| Formula | Space group | Case | Functional | Remark | Result |
|---|---|---|---|---|---|
| Pt4Th15Zn | P4/mmm, no. 123 | - | ML-r²SCAN | - | plasma frequency 3.37 eV |
| amorphous As26Ag31S43 | - | - | ML-r²SCAN+rVV10 | a learned potential made the glass | density 5.18 g/cm³ |
| CdCN2 (01-12)/LaNbO4 (22-1) | - | - | ML-r²SCAN+rVV10 with HSE06 band edges | - | valence offset (film less substrate) 1.82 eV |
| Cr2Ga9B3O21 | P-1, no. 2 | - | ML-r²SCAN+U | without LO-TO splitting | highest zone-center phonon 1161 cm-1 |
| interface between crystalline MoZrN2 and a-SiO2 | - | - | ML-r²SCAN | a learned potential made the glass | unrelaxed work of separation 1.37 J/m² |
| HNd2RuO6 | P21/c, no. 14 | - | ML-r²SCAN | - | electron effective mass 4.5 m_e |
| DyTiSbO6 | P312, no. 149 | - | ML-HSE06 | without LO-TO splitting | highest zone-center phonon 723 cm-1 |
| (-2 4 1)-oriented SnSi3O8 surface | P1, no. 1 | - | an ML model of the study of adsorption in HSE06 (starting from r²SCAN's structures) | - | adsorption energy of H2O by HSE06 -1.43 eV |
| RbO (011)/Si (110) | - | - | ML-r²SCAN+rVV10 with HSE06 band edges | - | valence offset (film less substrate) -0.39 eV |
| Mg3HgSe4 | P-43m, no. 215 | Se-on-Hg antisite | ML-r²SCAN+rVV10 with HSE06 band edges | further charges may be stable | transition level above valence band (0/-1) 2.00 eV |
| V5C4 | R-3m, no. 166 | neutral vanadium monovacancy, at the V-rich extreme | ML-r²SCAN | - | formation energy 3.98 eV |
| WO3 (−101) (monoclinic tungsten trioxide structure)–Sn (100) interface | - | - | ML-r²SCAN+rVV10 with HSE06 band edges | - | electron barrier 0.00 eV |
| YTaO4 (010) (M′-fergusonite structure)–Sn (100) interface | - | - | ML-r²SCAN+rVV10 with HSE06 band edges | - | electron barrier 1.17 eV |
| Ba2MgAu6Si | R-3m, no. 166 | - | ML-r²SCAN | - | shear modulus 19.1 GPa |
| Ti-terminated Ti5Si3 (0001) (Mn5Si3 structure)–Re (0001) interface | - | - | ML-r²SCAN+rVV10 | this method failed a lab check | work of separation 4.13 J/m² |
| junction between SrHfxSn1−xO3 (x = 0.5) and BiLuO3 grown on Ba0.5Pb0.5TiO3(001) | - | - | an ML model of a dielectric-dependent hybrid with spin–orbit coupling | this method failed a lab check | hole barrier from the first layer into the second -1.71 eV |